ML estimates for known or invented materials.

| compound | symmetry | case | functional | remark | result |
|---|---|---|---|---|---|
| SnGeSb8Se14 | P-3m1, No. 164 | - | ML-r2SCAN+rVV10 | without LO-TO splitting | highest Γ-point phonon frequency 209 cm-1 |
| non-crystalline Nb0.43Zr0.31Ti0.26O2.21 | - | - | ML-r2SCAN+rVV10 | a learned potential made the glass | mass per unit volume 4.70 g/cm3 |
| Ce3NaGeS7(21-30) surface | P63, No. 173 | from the bulk band edges | ML-r²SCAN | - | VBM depth below vacuum 4.30 eV |
| non-crystalline aluminum hafnium silicon oxynitride (Hf/(Al+Hf+Si) = 0.29, Si/(Al+Hf+Si) = 0.28, N/(N+O) = 0.5) | - | - | ML-r2SCAN+rVV10 | a learned potential made the glass | mass per unit volume 5.41 g/cm3 |
| hexagonal Ta2GaC(0001) contact to tetragonal InGaAs2(100) [zincblende (110)] | - | - | ML-r2SCAN+rVV10 with HSE06 band edges | this method failed a lab check | electron injection barrier -0.22 eV |
| SrS | Fm-3m | neutral Sr vacancy, Sr-rich | ML-r²SCAN | - | E_form 8.09 eV |
| 4H-SiC(0001)–In interface | - | - | ML-r²SCAN | - | interface energy per unit area 1.59 J/m2 |
| AlP(001)–TaPd2 interface | - | - | ML-r2SCAN with HSE06 band edges | this method failed a lab check | electron injection barrier 0.76 eV |
| Mg14GeO13 | R-3m, No. 166 | neutral O monovacancy, oxygen-rich environment | ML-r²SCAN | - | E_form 6.40 eV |
| Cu2HfSeS2 | C2/m | - | ML-HSE06 | - | E_form -1.01 eV per atom |
| Ga(010) on LaPO4(001) (monazite structure) | - | - | ML-r2SCAN+rVV10 with HSE06 band edges | - | electron injection barrier 3.08 eV |
| MgTiIrAl | F-43m | interstitial H | ML-HSE06 | further charges may be stable | (+1/0) CTL above the VBM 1.34 eV |
| C15 MgCu2(111)/trigonal CaCd2Sb2(0001) | - | - | ML-r2SCAN+rVV10 | this method failed a lab check | work of separation (WoS) 1.55 J/m2 |
| BiY4O3 | P2/c, No. 13 | - | ML-HSE06 | - | estimated Eg 0.00 eV |
| Ta5MgN6 | P63/mmc, No. 194 | - | ML-r²SCAN | - | average linear thermal expansion coefficient at 300 K 5.4 ppm/°C |
| TiPbMoO7 | P21/c | - | ML-r2SCAN+rVV10 | - | shear modulus 41.9 GPa |